Estimated by a model fitted to DFT

Compound & Symmetry & System & Method & Result \\
\hline
beta-Si3N4 & P63/m & calcium atom occupying a silicon site next to a V_N vacancy & estimated HSE06 & binding energy (positive if they attract) (Fermi level at the valence band's top) 2.66 eV \\
3C-GaP & - & interstitial Cr atom directly beside Ba at a site normally held by Ga & estimated HSE06 & binding energy of the 0 complex 0.73 eV \\